Surrogate-model predictions

ML-estimated HSE06 gives a complex of calcium replacing an indium atom and a Zn_In substitution in cubic In2O3 an energy gain upon Ca_In(-1) + Zn_In(0) → Ca_In–Zn_In(-1) of 0.36 eV.